Rough figures, taken from calculations and perturbed at random.

Approximate r²SCAN predicts the free energy of segregation to grain boundaries for K in W at 700 K to be -2.43 eV.
In the approximate HSE06 description of phosphorus occupying the nitrogen site at the boundary between the AlN layer and the underlying GaN(0001) (2.85×10¹⁴ per cm²), the segregation energy (from the interior of AlN) is about -1.36 eV.
When C on O's site next to interstitial H in monoclinic ZrO2 (P21/c) (remark: C_O–H_i(+5) may not be converged; the host may rearrange around C_O(+4)) is treated with approximate PBE0, the binding energy (positive if they attract) (C_O(+4) + H_i(+1) → C_O–H_i(+5)) is about 0.22 eV.
We consider migration of the iron interstitial in rhombohedral AlLaO3 (charge state 0) (remark: At the highest saddle the closed shell isn't the lowest electronic state; If the spin changes on the way, to 2 unpaired electrons, the barrier in r2SCAN could be as low as 1.96 eV; If the spin changes on the way, to 2 unpaired electrons, the barrier in HSE06 could be as low as 1.80 eV), for which the approximate HSE06 migration barrier (in all three dimensions) is about 2.39 eV.
Approximate HSE06 + SOC electron barrier from the first layer into the second for MgS/CdxMg1−xS (x = 0.625) grown on GaAs(110): about -0.92 eV.
Note that the approximate HSE06 binding energy (positive if they attract) (Fermi level at the conduction band's bottom) for a nearest-neighbor Vac(Al)–Be(Al) pair in wurtzite AlN (P63mc) (remark: Be_Al–v_Al(-4) may not be converged; Be_Al–v_Al can rearrange into a lower defect; v_Al can rearrange into a lower defect) is -1.1 eV.
With exchange and correlation described by approximate r²SCAN+rVV10 with HSE06 band edges, the conduction offset (film less substrate) for P-3m1 CaO2H2(0001) on F-43m YNiBi(110) is about 0.01 eV.
In the approximate HSE06 description of B on Ga's site next to Se on As's site in zinc-blende GaAs (F-43m), the binding energy (positive if they attract) (between neutral defects) is about -0.12 eV.
We consider a nearest-neighbor Ti(In)–Ga(In) pair in bixbyite In2O3 (Ia-3), for which the approximate HSE06 binding energy (positive if they attract) (between neutral defects) is about -0.06 eV.
Approximate r²SCAN | sulfur occupying the nitrogen site at the boundary between the In0.25Ga0.75N layer and the underlying GaN(0001) (2.85×10¹⁴ per cm²) | segregation energy (from the interior of In0.25Ga0.75N) | -0.16 eV
For a nearest-neighbor Se(As)–Be(Ga) pair in zinc-blende AsGa (F-43m), we find the approximate HSE06 binding energy (positive if they attract) (Be_Ga(-1) + Se_As(+1) → Be_Ga–Se_As(0)) to be 0.37 eV.
[approximate r²SCAN] The upper bound on the migration barrier (in all three dimensions) for migration of the sulfur interstitial in rhombohedral AlLaO3 (charge state +2) is 2.1 eV.
Approximate r²SCAN | phosphorus occupying the arsenic site at the boundary between the AlAs layer and the underlying GaAs(001) (1.56×10¹⁴ per cm²) | energy relative to the main interface site (in place of As, in the first atomic layer of GaAs) | about 0.07 eV
For 1L-HfSe2/1L-MoxW1−xTe2 (x = 0.5), the electron barrier from the lower sheet into the upper at the approximate r²SCAN+rVV10 with HSE06 band edges level of theory is about -1.23 eV.
Within approximate HSE06 + SOC, the segregation energy from the bulk for phosphorus in place of germanium at site 2, coordinated to 3 Ti and 3 Si, inside the amorphous Ti0.50(Si,Ge)0.50 layer contacting the Si0.5Ge0.5 substrate (sample 17) comes to about -1.4 eV.
Within approximate r²SCAN+rVV10 with HSE06 band edges, the conduction offset (film less substrate) for the Rb2PtC2 (10-10) (P-3m1)/BaAu2P4 (001) (Fddd) interface comes to 0.92 eV.
Here the free energy of segregation to grain boundaries for Ru solute in Pd at 800 K is given by approximate r²SCAN as about -0.14 eV.
